Estimated by a model fitted to DFT

ML-predicted r2SCAN+rVV10 run on Y2C3 (110)/MoC (10-10) finished: work of separation = 3.25 J/m²